{"formula": "NaNb3N4", "sg": "P63/mmc", "xc": "ML-DFT-r2SCAN", "predicted band gap [eV]": 0.00}